# Approximate values from a learned model for real and hypothetical materials (not first-principles results)

[an ML model of a learned potential] Si0.53La0.26Al0.21O1.77 glass: density = 3.52 g/cm³
[ML-r2SCAN] La5Co2Ge10 (Cc): resistivity at 300 K = 148 μΩ cm
[ML-r2SCAN with HSE06 band edges] Sr2Si5N8 (Cc), C substituting for N (remark: further charges may be stable): transition level above valence band (+1/0) = 0.45 eV
[ML-r2SCAN+rVV10 with HSE06 band edges] monolayer SnSe2 on PtTe (remark: this method failed a lab check): electron barrier = 0.17 eV
[ML-r2SCAN with HSE06 band edges] UP2S6 (P42/m), F substituting for S, in the growth limit that most favours this defect (remark: further charges may be stable): formation energy with Fermi level in mid gap = 1.22 eV
[ML-r2SCAN+rVV10 with HSE06 band edges] Sb2Te2Se (0001) [R-3m]/La2Zr2O7 (110) [Fd-3m]: valence offset (film less substrate) = 1.88 eV
[ML-PBE0] ordered Sc4Al0.5In1.5Se9 (P-1): static permittivity = 16.6
[ML-HSE06 + spin-orbit coupling] AlAs0.5625Sb0.4375/Hg0.125Mg0.875Se on GaSb(110) (remark: this method failed a lab check): hole barrier from the first layer into the second = 1.61 eV
[ML-r2SCAN] ordered LiGe0.5Si0.5S2 (Pmn21), (110) slab: surface energy = 0.23 J/m²
[ML-r2SCAN] PtTe/4H-SiC (000-1) Schottky junction: interface energy = 0.73 J/m²
[ML-r2SCAN+rVV10 with HSE06 band edges] Cd (0001)/LiCl (001) interface: electron barrier = 3.66 eV
[ML-r2SCAN+rVV10] Sn3SeS2 (P21/m), (10-2) slab, from the bulk band edges: ionization potential = 4.59 eV
[ML-r2SCAN+rVV10] Te0.61Ge0.24Se0.08Sb0.07 glass (remark: a learned potential made the glass): formation energy = 0.03 eV/atom
[ML-HSE06] BeB9O13(OH)3 (P1): predicted band gap = 8.35 eV
[ML-r2SCAN] Cs2KEuAs2O8 (P1): hole mass = 15.7 m_e
[ML-r2SCAN] Cu host with In solute at T = 900 K: free energy of segregation to grain boundaries = -0.54 eV
[ML-r2SCAN+rVV10 with HSE06 band edges] NaBr (100) [Fm-3m]/LuNiSb (100) [F-43m]: valence offset (film less substrate) = -4.81 eV
[ML-r2SCAN+rVV10 with HSE06 band edges] ZrO2 (100) [P42/nmc]/BaCu2O2 (100) [I41/amd]: valence offset (film less substrate) = -2.01 eV
[ML-r2SCAN] amorphous Fe36Ni41B23 (remark: a learned potential made the glass): formation energy = -0.04 eV/atom
[ML-r2SCAN] a-SiO2/a-HfO2 heterostructure with a ternary oxide interlayer of 75 cation% Al and 25 cation% Ta (remark: a learned potential made the glass; this method failed a lab check; the HfO2 is largely crystalline): threshold shift = 0.147 V
[ML-r2SCAN] Np4Ru7Sb6 (Im-3m), (110) slab: surface energy = 1.41 J/m²
[ML-r2SCAN+U] Ca2MnP2O8·2H2O (P-1): hole mass = 16.5 m_e
[an ML model of a dielectric-dependent hybrid + spin-orbit coupling] SrTiO3/BiGa0.75In0.25O3 on PbSnO3(001) (remark: this method failed a lab check): electron barrier from the first layer into the second = 0.40 eV
[ML-HSE06] CaSn3Te4 (Cmmm), (010) slab, from the bulk band edges: ionization potential = 3.89 eV